Estimated by a model fitted to DFT

crystal & method & remark & work of separation [J/m²] \\
\hline
CaCl$_2$(100) deposited on BiSe$_2$(10$\bar{1}$) & ML-r2SCAN+rVV10 & - & 0.48 \\
NbRu(111) deposited on ZrH$_2$(101) & ML-r2SCAN+rVV10 & - & 3.17 \\
Nb$_2$C(201) deposited on AlGaN$_2$(010) [wurtzite (10-10)] & ML-r2SCAN+rVV10 & this method failed a lab check: work of separation & 2.95 \\
P63/mmc Zr(10-10) on Fd-3m HfW2(111) & ML-r2SCAN+rVV10 & - & 5.86 \\
Ba$_3$In$_2$O$_6$(001) deposited on LiI(100) & ML-r2SCAN+rVV10 & - & 0.86 \\
Ir$_3$Ge$_7$(110) deposited on BiSe$_2$(100) & ML-r2SCAN+rVV10 & this method failed a lab check: work of separation & 1.52 \\
PbI$_2$(0001) deposited on SrP(10$\bar{1}$0) & ML-r2SCAN+rVV10 & - & 0.61 \\
RbIO$_3$(11$\bar{2}$0) deposited on RbHgF$_3$(100) & ML-r2SCAN+rVV10 & - & 0.59 \\
AcH$_2$(110) deposited on TaO$_2$(110) & ML-r2SCAN+rVV10 & - & 1.52 \\
Ta$_5$Si$_3$(110) deposited on RbLaO$_2$(0001) & ML-r2SCAN+rVV10 & this method failed a lab check: work of separation & 0.52 \\
YB$_2$(10$\bar{1}$0) deposited on LiPb(11$\bar{2}$0) & ML-r2SCAN+rVV10 & - & 2.19 \\
Pt(001) on MoO3(100) (molybdite structure) & ML-r2SCAN+rVV10 & this method failed a lab check: a work of adhesion's change between two substrates & 0.81 \\
Pt$_2$Ge(10$\bar{1}$0) deposited on Pd$_7$Se$_4$(010) & ML-r2SCAN+rVV10 & - & 2.65 \\
Cu$_2$S(101) deposited on AgI(110) & ML-r2SCAN+rVV10 & - & 0.32 \\
Pnma TlAgTe(001) on P-3m1 CaMg2Sb2(10-11) & ML-r2SCAN+rVV10 & - & 0.7 \\
cubic GeTe(111) deposited on SrMg$_2$Sb$_2$(10$\bar{1}$1) & ML-r2SCAN+rVV10 & - & 0.53 \\
Ag(100) deposited on TiSb$_2$(110) & ML-r2SCAN+rVV10 & - & 1.71 \\
CoPt(001) deposited on Pd$_3$Te$_2$(110) & ML-r2SCAN+rVV10 & - & 2.9 \\
Pm-3m VIr3(100) on P63/mmc Ti2GaC(0001) & ML-r2SCAN+rVV10 & - & 6.36 \\
HfW$_2$(110) deposited on Ti$_2$AlC(0001) & ML-r2SCAN+rVV10 & - & 4.41 \\
TiAl$_3$(001) deposited on Pd$_7$Se$_2$(10$\bar{1}$) & ML-r2SCAN+rVV10 & - & 4.06 \\
Zr(0001) deposited on CuCrO$_2$(11$\bar{2}$0) & ML-r2SCAN+rVV10 & this method failed a lab check: work of separation & 3.31 \\
cubic La(100) deposited on SrTl(100) & ML-r2SCAN+rVV10 & - & 1.91 \\
P-3m1 SiTe2(0001) on P-3m1 MgBe2N2(0001) & ML-r2SCAN+rVV10 & this method failed a lab check: work of separation & 0.36 \\